ML estimates for possibly hypothetical materials:

We ran ML-r2SCAN, from the Fermi surface on Ca<sub>4</sub>InLa<sub>4</sub>Zn (P3m1, No. 156) and found that its ⟨ħω_p⟩ is 1.55 eV.
When substitutional Sr on the Se site (Sr<sub>Se</sub>) in Cu<sub>2</sub>MgS<sub>2</sub>Se<sub>2</sub>Si (Fmm2, No. 42) (at the defect's most favorable μ limit) is calculated with ML-r2SCAN with HSE06 band edges (remark: further charges may be stable), the ΔH<sub>f</sub> (E<sub>F</sub> = E<sub>VBM</sub> + E<sub>g</sub>/2) is 3.89 eV.
When K2Ag4Te2Se (Aem2) is calculated with ML-r2SCAN+rVV10, the ΔE<sub>f</sub> is -0.54 eV atom⁻¹.
When a (010)-oriented La<sub>3</sub>OZn surface (Cmcm, No. 63) is calculated with ML-DFT (r2SCAN), the electron work function is 2.71 eV.
When amorphous Ta0.7Y0.3O2.2 on Si is calculated with ML-r2SCAN with hybrid band edges (remark: a learned potential made the glass; this method failed a lab check), the conduction band offset E<sub>c</sub>(Ta<sub>0.7</sub>Y<sub>0.3</sub>O<sub>2.2</sub>) − E<sub>c</sub>(Si) is 0.90 eV.
We ran ML-PBEsol with spin–orbit coupling on Mg2SnGe2 (P4/mbm) and found that its ρ(300 K) is 27.9 μΩ·cm.
We ran ML-HSE06, on the structure from r2SCAN+U on Cu<sub>2</sub>O<sub>8</sub>SnTi<sub>2</sub> (Pc, No. 7) and found that its ion-clamped dielectric constant is 4.96.
When TaB<sub>2</sub> on AlN(10-10) is calculated with ML-r2SCAN with HSE06 band edges (remark: this method failed a lab check), the E<sub>c</sub> − E<sub>F</sub> at the interface is 2.45 eV.
We ran ML-r2SCAN+rVV10 on a-Sc–Ta–Hf–O (27.8 at.% Sc, 5.6 at.% Ta, 3.7 at.% Hf and 63 at.% O) (remark: a learned potential made the glass) and found that its ΔE<sub>f</sub> is -3.66 eV atom⁻¹.
When VB<sub>2</sub> on AlP(110) is calculated with ML-r2SCAN with HSE06 band edges (remark: this method failed a lab check), the E<sub>c</sub> − E<sub>F</sub> at the interface is 0.62 eV.
When Ba<sub>2</sub>Si<sub>2</sub>Te (C2, No. 5) is calculated with ML-r2SCAN+rVV10, the hole effective mass m<sub>h</sub>* is 1.33 m_0.
When FeMo<sub>6</sub>S<sub>22</sub>Ta<sub>4</sub> (F-43m, No. 216) is calculated with ML-r2SCAN+rVV10, from the Fermi surface, the ⟨ħω_p⟩ is 0.62 eV.
When Cu<sub>3</sub>LiO<sub>8</sub>P<sub>4</sub>Y<sub>8</sub> (P6<sub>3</sub>mc, No. 186) is calculated with ML-DFT (r2SCAN) (remark: without LO-TO splitting), the highest phonon wavenumber at q = 0 (without LO–TO splitting) is 614 cm^-1.
When Br on Te's site in CdBe4Te5 (I-4m2) is calculated with an ML model of the study of a defect (r2SCAN+rVV10, against HSE06's band edges) (remark: further charges may be stable), the defect formation enthalpy at mid-gap E<sub>F</sub> under the growth conditions most favourable to the defect is 1.15 eV.
When the (0001) surface of Zr2PdAl3 (P63/mmc) is calculated with ML-DFT (r2SCAN), the electron work function is 3.70 eV.
When Co₇₄Fe₈Zr₆B₁₂ amorphous alloy is calculated with ML-DFT (r2SCAN) (remark: a learned potential made the glass), the ΔE<sub>f</sub> is 0.01 eV atom⁻¹.
When a-Si–Mg–B–O (24.8 at.% Si, 10 at.% Mg, 2.2 at.% B and 63 at.% O) is calculated with ML-r2SCAN with HSE06's shift (remark: a learned potential made the glass; this method failed a lab check), the estimated band gap energy by the Tauc method is 6.45 eV.
When Sr on β-Ga2O3(-201) is calculated with ML-DFT (r2SCAN), the interfacial energy γ is -5.31 J m⁻².
We ran ML-DFT (r2SCAN) on CaCdNpO<sub>6</sub> (P-31c, No. 163) and found that its estimated bandgap energy is 1.14 eV.
We ran ML-hybrid DFT (HSE06) on a (010)-oriented F<sub>6</sub>FeTl<sub>3</sub> surface (P2<sub>1</sub>/c, No. 14) (from the bulk band edges) and found that its ionisation energy is 6.92 eV.
When a (110)-oriented InO<sub>6</sub>SY surface (P4<sub>2</sub>/nnm, No. 134) is calculated with ML-DFT (r2SCAN), the ionisation energy is 6.88 eV.
When Ga<sub>12</sub>Si (C2, No. 5) is calculated with ML-DFT (r2SCAN), the modulus of rigidity is 25.3 GPa.
When a (10-10)-oriented AgCCl<sub>3</sub>O<sub>3</sub>Se surface (R-3, No. 148) (from the bulk band edges) is calculated with ML-r2SCAN+rVV10, the ionisation energy is 6.71 eV.
We ran ML-r2SCAN+rVV10 on cubic Rh(111) grown on tetragonal Hf<sub>3</sub>Te<sub>2</sub>(001) (remark: this method failed a lab check) and found that its interface separation energy is 1.60 J m⁻².
We ran ML-DFT (r2SCAN) on HfW<sub>2</sub> on ZnS(001) and found that its interfacial energy γ is 0.46 J m⁻².
We ran ML-HSE06 with spin–orbit coupling on GaSb/Al0.8125Ga0.1875As0.0625Sb0.9375 on GaSb(001) (remark: this method failed a lab check) and found that its conduction band offset E<sub>c</sub>(Al<sub>0.8125</sub>Ga<sub>0.1875</sub>As<sub>0.0625</sub>Sb<sub>0.9375</sub>) − E<sub>c</sub>(GaSb) is 0.44 eV.
When TiO<sub>2</sub>(110) (P4<sub>2</sub>/mnm) on top of tetragonal AgAlSe<sub>2</sub>(101), lattice match 3 is calculated with ML-r2SCAN+rVV10 with HSE06 band edges, the valence band offset E<sub>v</sub>(TiO<sub>2</sub>) − E<sub>v</sub>(AgAlSe<sub>2</sub>) is -2.46 eV.
We ran ML-r2SCAN+rVV10 on a (01-12)-oriented BiSb<sub>4</sub>Te<sub>2</sub> surface (P-3m1, No. 164) and found that its E<sub>surf</sub> is 0.50 J m⁻².
When Sc on Cl's site in Mg2BrCl3 (R-3m) is calculated with ML-hybrid DFT (HSE06) (remark: further charges may be stable), the ε(0/−1) − E<sub>v</sub> is 5.07 eV.
When a (100)-oriented IrSn<sub>2</sub> surface (Fm-3m, No. 225) is calculated with ML-DFT (r2SCAN), the E<sub>surf</sub> is 1.21 J m⁻².
When O<sub>6</sub>Rh<sub>2</sub>Sr (P-31m, No. 162) is calculated with ML-DFT (r2SCAN), the modulus of rigidity is 39.6 GPa.
When Si0.21875Ge0.78125/Si0.65625Ge0.34375 on In0.625Ga0.375P(110) is calculated with ML-HSE06 with spin–orbit coupling (remark: this method failed a lab check), the conduction band offset E<sub>c</sub>(Si<sub>0.65625</sub>Ge<sub>0.34375</sub>) − E<sub>c</sub>(Si<sub>0.21875</sub>Ge<sub>0.78125</sub>) is -0.15 eV.